Rough figures, taken from calculations and perturbed at random

According to approximate DFT-HSE06, the (S_O + Sc_Hf) complex in monoclinic hafnium oxide (P2_1/c, monoclinic) (remark: the host may rearrange around S_O–Sc_Hf(+7); S_O–Sc_Hf(+7) may not be converged; S_O(+8) may not be converged; a level of S_O–Sc_Hf may be missing) has a binding energy Eb for (S_O-Sc_Hf)••••••• from S_O•••••••• + Sc_Hf′ (positive if bound) of 2.39 eV.
At the approximate DFT-HSE06 level, the (B_N + B_N) complex in h-boron nitride (P6_3/mmc, hexagonal) shows a binding energy Eb for (B_N-B_N)× from B_N× + B_N× (positive if bound) of 3.13 eV.